Estimated by a model fitted to DFT

{"formula": "C", "sg": "Fd-3m", "case": "W_C-V_C pair, q = +2, diamond-cubic", "xc": "ML-estimated r2SCAN", "hopping barrier for long-range diffusion [eV]": 8.71}
{"formula": "BAs", "sg": "F-43m", "case": "interstitial Au atoms [-1], zinc-blende", "xc": "ML-estimated r2SCAN", "diffusion barrier [eV]": 1.22}
{"formula": "AlN", "case": "mobile interstitial B, q = +1, wurtzite", "xc": "ML-r2SCAN", "rate-limiting migration barrier [eV]": 1.19}
{"formula": "Sc2O3", "sg": "Ia-3", "case": "Co interstitial in the +2 charge state, bixbyite", "xc": "ML-r2SCAN", "long-range migration barrier [eV]": 1.69}
{"formula": "HfO2", "sg": "Pca21", "case": "P_int carrying total charge +1, polar orthorhombic", "xc": "ML-HSE06", "hopping barrier for long-range diffusion [eV]": 1.44}
{"formula": "GaP", "sg": "F-43m", "case": "I_P + V_P complex with charge -1, zinc-blende", "xc": "estimated r2SCAN", "kinetic barrier to long-range diffusion [eV]": 3.24}
{"formula": "GeO2", "sg": "P42/mnm", "case": "vacancy-mediated Be diffusion, rutile, on Ge's site, paired with a vacancy of Ge, charge -6", "xc": "surrogate r2SCAN", "migration enthalpy [eV]": 2.22}
{"formula": "YOF", "sg": "R-3m", "case": "vacancy-mediated B diffusion, rhombohedral, on Y's site, paired with a vacancy of Y, charge -3", "xc": "ML-r2SCAN", "migration barrier [eV]": 2.54}
{"formula": "TiSi2", "case": "Sr_Si bound to a nearest-neighbour Si vacancy, C54", "xc": "ML-predicted r2SCAN", "migration barrier [eV]": 1.82}
{"formula": "TiN", "case": "F_Ti + V_Ti complex, rock-salt", "xc": "estimated r2SCAN", "diffusion barrier [eV]": 3.79}
{"formula": "tetragonal ZrO2", "case": "diffusing Mo interstitials [+2]", "xc": "ML-HSE06", "migration barrier [eV]": 2.19}
{"formula": "AlAs", "sg": "F-43m", "case": "O_As bound to a nearest-neighbour As vacancy carrying total charge 0, zinc-blende", "xc": "ML-estimated HSE06", "activation energy for migration [eV]": 2.61}